All results below come from a machine-learned surrogate that estimates what the named method would give; none is a calculation or measurement. Some random noise has been added.

Next is Pd(001) on B-ended CuAl2-type Mo2B(001) with 3.3 atoms of Cl per square nanometre trapped beneath the film (remark: this method has passed no lab check, and failed one on pairs that react), where ML-predicted r2SCAN+rVV10 puts the relaxed film-substrate work of separation at 2.0 J/m2.
Using ML-predicted r2SCAN, we find that the work of separation after relaxation for Ni(111) on tetragonal zirconia-type ZrO2(001) with 0.13 ML of Cl trapped beneath the film (remark: not checked against measurements) is 0.32 J/m².
If you need the film-substrate work of separation (including relaxation, with the impurity remaining on the surface where it is more stable) for a film of Mo(110) on B-ended TiB2(0001) (aluminium diboride structure) with 11.8 atoms/nm² of N at the interface (remark: not checked against measurements), ML-predicted r2SCAN gives about 1.99 J/m².
Estimated relaxed work of separation (impurity left on the energetically preferred surface) for Rh(111)/α-cristobalite-type SiO2(111) with 1.2e15 B atoms per square centimetre between film and substrate (remark: this method failed a lab check: a work of adhesion's change between two substrates) (ML-predicted r2SCAN+rVV10): 1.5 J/m2.
With the ML-predicted HSE06 functional, the binding energy (separated minus paired, all defects neutral) for substitutional Cr on the Si site directly beside a vacancy left by a missing Si atom in α-quartz SiO2 works out to 3.3 eV.
We report the ML-predicted HSE06 defect-defect binding energy for the La_Al substitutional defect paired with a single Sb atom replacing Al at nearest-neighbour distance in zinc-blende AlAs (remark: all defects neutral) as 0.24 eV.
ML-predicted r2SCAN relaxed work of separation (cost per unit area of detaching the film, with the impurity on the more favourable face) for the Pt(111)/AlF3(01-12) (rhombohedral trifluoride structure) interface with F at 13.2 atoms per nm² (remark: not checked against measurements): 0.24 J/m2.
